AuAsSe₄ (#2); ML-r2SCAN; electronic permittivity by r2SCAN 7.7
Ti₃AsC (#63); ML-r2SCAN; resistivity at 300 K 33 μΩ cm
Hf2Ni2Cu2InAl (P-4m2); ML-r2SCAN; shear modulus 62 GPa
CrSi₃Se₅ (#156); ML-r2SCAN+rVV10; bulk modulus 39 GPa
Zn (#141), isolated Zr solute atom; ML-r2SCAN; heat of solution from its element -0.5 eV
face-centered cubic Pd, isolated Bi solute atom; ML-r2SCAN; heat of solution from its element -1.0 eV
NiPtSb (#11), (201̄)-oriented surface; ML-r2SCAN; work function 4.7 eV
stack with a mixed oxide of vanadium (75%) and dysprosium (25%) between amorphous SiO₂ and amorphous HfO₂; ML-r2SCAN (remark: a learned potential made the glass; this method failed a lab check; the HfO2 is largely crystalline); threshold shift -0.21 V
Ti₄TaC₄ (#87), (110)-oriented surface; ML-r2SCAN; work function 3.1 eV
SrCeN₂(101̄4) covered by α-W(100); ML-r2SCAN+rVV10 with HSE06 band edges (remark: this method failed a lab check); electron barrier 0.2 eV
Sr₃VSb₃ (#119), (001)-oriented surface; ML-r2SCAN; work function 3.1 eV
La(111) on LiYF4(112) (scheelite structure); ML-r2SCAN+rVV10 (remark: this method failed a lab check); work of separation 0.7 J/m²
N-terminated Ta₂N(0001)/Pt(001) interface; ML-r2SCAN+rVV10 (remark: this method failed a lab check); work of separation 2.6 J/m²
Ba₄V₂Cu₇O₁₉ (#2); ML-r2SCAN+U; shear modulus 25 GPa
amorphous As₁₆Ge₁₃Sb₃₆Si₃₅; ML-HSE06 (remark: a learned potential made the glass); estimated gap without tail states 1.5 eV
amorphous Hf₀.₇₁Ca₀.₂₉O₁.₇₁; ML-r2SCAN+rVV10 (remark: a learned potential made the glass); density 7.7 g/cm³
YCo3PH3 (P-3m1), (01-12) surface; ML-PBEsol; surface energy 1.5 J/m²
AgGaTe₂(110)/CeO₂(111) heterojunction; ML-r2SCAN+rVV10 with HSE06 band edges; valence offset (film less substrate) 2.5 eV
SrLaAgGe (#216); ML-r2SCAN; resistivity at 300 K 78 μΩ cm
SPtIn (#65); ML-r2SCAN; plasma frequency 2.8 eV
CaTa₂S₆ (#62), Ca–Ta exchange defect, charge: 0; ML-r2SCAN; energy to exchange two nearby atoms 2.8 eV
amorphous Ni35Hf31Ir17In17; ML-r2SCAN (remark: a learned potential made the glass; the modulus is about 15% above a fully relaxed glass's); Young's modulus 103 GPa
Zr₅Pb₃/Ga₂AsSb(110) interface; ML-r2SCAN with HSE06 band edges (remark: this method failed a lab check); electron barrier 0.0 eV
Sr₂Ag₄Sn₃Pr (#115); ML-r2SCAN; shear modulus 20 GPa
Mg3CdCl8 (R-3m); ML-HSE06; estimated band gap 5.6 eV
Y₇PtBr₁₂ (#148); ML-r2SCAN+rVV10; estimated band gap 0.0 eV
LaFeF₆ (#148); ML-r2SCAN+U; shear modulus 21 GPa
junction between KNb₀.₅Sb₀.₅O₃ and SrSnO₃, pseudomorphic on SrTiO₃(001); an ML model of a dielectric-dependent hybrid + SOC (remark: this method failed a lab check); hole barrier from the first layer into the second 0.1 eV
BaRu₄Al₁₂ (#204); ML-r2SCAN; mean linear thermal expansion at 300 K 9 ppm/K
junction between Ba₀.₅Sr₀.₅TiO₃ and Sr₀.₅Pb₀.₅Sn₀.₇₅Ge₀.₂₅O₃, pseudomorphic on KTa₀.₅Sb₀.₅O₃(001); an ML model of a dielectric-dependent hybrid + SOC (remark: this method failed a lab check); electron barrier from the first layer into the second -0.1 eV
amorphous Si₀.₆₆La₀.₂₃Sr₀.₁₁O₁.₇₇₅; ML-HSE06 (remark: a learned potential made the glass); estimated gap with tail states 5.7 eV
La₂NiBi (#62), (101)-oriented surface; ML-r2SCAN+rVV10; work function 3.2 eV